Machine-learning estimates, not calculations

Compound  Method  Remark  Interface separation energy [J/m^2]
Pnma Co2Si (101) grown on P6_3/m Sr3GaN3 (10-11)  surrogate r2SCAN+rVV10  this method failed a lab check: work of separation  1.61